Estimated by a model fitted to DFT

| Crystal | Functional | Remark | Result |
|---|---|---|---|
| LaZn5(11-21)/W2C(111) junction | ML-r²SCAN+rVV10 | - | work of separation per unit area 3.4 J m-2 |
| PdSi(011)/MgAl2C2(0001) junction | ML-r²SCAN+rVV10 | this method failed a lab check: work of separation | work of separation per unit area 2.1 J m-2 |
| I4/mmm WSi2(101) on Fm-3m Cu(100) | ML-r²SCAN+rVV10 | - | work of separation per unit area 3.26 J m-2 |
| La(001)/TaN(10−10) (tungsten carbide structure) | ML-r²SCAN+rVV10 | this method has passed no lab check, and failed one on pairs that react | interface separation energy 2.6 J m-2 |
| Li(110)/Al2O3(100) (β-gallia structure) | ML-r²SCAN+rVV10 | this method failed a lab check: a work of adhesion's change between two substrates | interface separation energy 0.9 J m-2 |
| Pnma IrGe(001) on Pm-3m SrMg(100) | ML-r²SCAN+rVV10 | - | work of separation per unit area 2.79 J m-2 |
| LaMg(111)/Zr2Si(001) junction | ML-r²SCAN+rVV10 | - | work of separation per unit area 2.43 J m-2 |
| P4/nmm LaOF(101) on F-43m BAs(111)B | ML-r²SCAN+rVV10 | - | work of separation per unit area 0.56 J m-2 |
| WB(001)/RuTe2(110) junction | ML-r²SCAN+rVV10 | this method failed a lab check: work of separation | work of separation per unit area 1.91 J m-2 |
| P-62m Pd2Si(10-10) on Fm-3m Pb(111) | ML-r²SCAN+rVV10 | - | work of separation per unit area 1.96 J m-2 |
| P-62m CaP(10-10) on Cmcm Sr2Ta2O7(010) | ML-r²SCAN+rVV10 | - | work of separation per unit area 1.19 J m-2 |
| In(101)/SrHg(100) junction | ML-r²SCAN+rVV10 | - | work of separation per unit area 1.47 J m-2 |
| Pt3Ge(101)/LaOCl(001) junction | ML-r²SCAN+rVV10 | this method failed a lab check: work of separation | work of separation per unit area 0.48 J m-2 |
| R-3m BaGeF6(10-10) on Fm-3m Rb2PtCl6(100) | ML-r²SCAN+rVV10 | - | work of separation per unit area 0.44 J m-2 |
| Fm-3m Pt(100) on I-42d AgGaTe2(103) | ML-r²SCAN+rVV10 | this method failed a lab check: work of separation | work of separation per unit area 2.82 J m-2 |
| Fe3Al2Si4(010)/ZrIr3(111) junction | ML-r²SCAN+rVV10 | - | work of separation per unit area 4.02 J m-2 |